{"compound": "tetragonal RuH4InI4", "space_group": "I41/a, No. 88", "method": "ML-r2SCAN+rVV10", "energy separation between the two highest valence bands [eV]": 0.007}
{"compound": "triclinic C6H4O2NF", "space_group": "P-1, No. 2", "method": "ML-r2SCAN+rVV10", "energy separation between the two highest valence bands [eV]": 0.075}
{"compound": "triclinic AgLi3Te5O3S", "space_group": "P-1, No. 2", "method": "ML-r2SCAN", "energy separation between the two highest valence bands [eV]": 0.241}
{"compound": "Ca4VBr5", "space_group": "C2/m", "method": "ML-r2SCAN+rVV10", "energy separation between the two highest valence bands [eV]": 0.032}